MgAs2O2F8 [C2/m] by ML-r²SCAN and r²SCAN+rVV10 → static ε_r 4.4